{"formula": "HfZrMo (100) surface", "sg": "I4mm, no. 107", "xc": "ML-r2SCAN meta-GGA", "electron work function [eV]": 3.4}
{"formula": "CoFeZrNi glass (atomic ratio Co:Fe:Zr:Ni = 63:24:7:6)", "xc": "ML-r2SCAN meta-GGA", "remark": "a learned potential made the glass", "density [g/cc]": 8.4}